Estimates from a network trained on simulations for possibly hypothetical materials (not simulated directly):

LaZn4/Ge(110) metal-semiconductor junction by ML-r²SCAN -> interface energy 0.17 J/m²
CoHg2(411) in I4/mcm, #140 by ML-r²SCAN -> surface energy 0.53 J/m2
ScAlLa2N2 in P63/mmc, #194, neutral N-site vacancy (V_N), N-rich by ML-r²SCAN -> formation energy 4.01 eV
LaYGa2O6 in Cm, #8, La-site vacancy (V_La) by ML-PBE0 (remark: further charges may be stable) -> transition level above valence band (0/-1) 1.36 eV
MnNiSb2Te2O12 in C2 by ML-r2SCAN+U and HSE06 -> static dielectric constant 10.6
a-Ga58Ge21Sb21 by ML-r2SCAN+D3 (remark: a learned potential made the glass) -> formation energy -0.24 eV/atom
YHf2O5Cl in P21/c, #14 by ML-r²SCAN -> static dielectric constant 15.2
a-MgO-GeO2-Y2O3 (41.1 mol% GeO2 and 14.3 mol% Y2O3, balance MgO) by ML-r²SCAN (remark: a learned potential made the glass) -> formation energy -2.81 eV/atom
B2 VTc(100)/orthorhombic PbZrO3(001) interface by ML-r2SCAN+rVV10 with HSE06 band edges (remark: this method failed a lab check) -> electron barrier 0.51 eV
Rh13Au3(031) in Amm2, #38 by ML-r²SCAN -> surface energy 1.94 J/m2
Na7Cd2Ga7HgTe17(10-1) in Pm, #6, from the bulk band edges by ML-r2SCAN+rVV10 -> ionization energy 4.97 eV
Ba2Mg5CuGe3P9 in Pm, #6 by ML-r²SCAN -> static dielectric constant 15.6
stack of two CoBi2Se4 monolayers by ML-r2SCAN+rVV10 (remark: this method failed a lab check) -> work of separation 0.317 J/m²
Rb6CuI4BrCl2 in P21, #4 by ML-r2SCAN+rVV10 -> formation energy -1.67 eV/atom
C2/c Rb2PaF7(001) on P-3m1 SrZn2P2(10-11) by ML-r2SCAN+rVV10 with HSE06 band edges -> valence offset (film less substrate) -5.78 eV
Ba4As2O9 in P63/m, #176, Ba diffusion via vacancies, ion charge: 2, path: the easiest by ML-HSE06 on a learned potential's paths -> migration barrier 1.04 eV